Calculated results with some random noise added

formula & symmetry & case & method & remark & result \\
\hline
alpha-aluminum oxide & #167 & complex of Zn at the Al position and F at the O position & approximate HSE & - & association energy (positive means attraction) for F_O (q = +1) + Zn_Al (q = 0) → (F_O–Zn_Al) (q = +1) 0.75 eV \\
beta-silicon nitride & - & complex of a Si-on-N antisite defect and Ge at the Si position & approximate HSE & Ge_Si–Si_N can rearrange into a lower defect & association energy (positive means attraction) for Ge_Si (q = 0) + Si_N (q = -1) → (Ge_Si–Si_N) (q = -1) 2.66 eV \\
monoclinic zirconium dioxide & #14 & complex of Sr at the Zr position and Nb at the Zr position & approximate HSE & - & association energy (positive means attraction) for Nb_Zr (q = +1) + Sr_Zr (q = -2) → (Nb_Zr–Sr_Zr) (q = -1) 0.7 eV \\
tetragonal STO & #140 & complex of Sc at the Ti position and Al at the Ti position & approximate HSE & sensitive to the host's soft mode; the perfect host can distort, which the reference lacks; the host may rearrange around Al_Ti–Sc_Ti(0) & association energy (positive means attraction) for neutral defects 0.53 eV \\
h-boron nitride & - & complex of Mg at the B position and C at the N position & approximate HSE & - & association energy (positive means attraction) for C_N (q = 0) + Mg_B (q = +1) → (C_N–Mg_B) (q = +1) 0.75 eV \\
alpha-quartz SiO2 & P3221 & Hf on Si's site next to a vacancy of Si & approximate HSE & Hf_Si–v_Si(-4) can rearrange into a lower defect; Hf_Si–v_Si(-4) has rearranged away from the named sites; Hf_Si–v_Si(-4) may not be converged; Hf_Si–v_Si can rearrange into a lower defect; v_Si(-4) may not be converged & association energy (positive means attraction) for Hf_Si (q = 0) + V_Si (q = -4) → (Hf_Si–V_Si) (q = -4) 1.44 eV \\
tetragonal rutile stannic oxide & - & complex of a H interstitial and N at the O position & approximate HSE & - & association energy (positive means attraction) for N_O (q = 0) + H_i (q = +1) → (N_O–H_i) (q = +1) -0.05 eV \\
monoclinic hafnia & #14 & complex of a Cu interstitial and S at the O position & approximate HSE & a level of S_O–Cu_i may be missing & association energy (positive means attraction) for Fermi level at the conduction band minimum 0.96 eV \\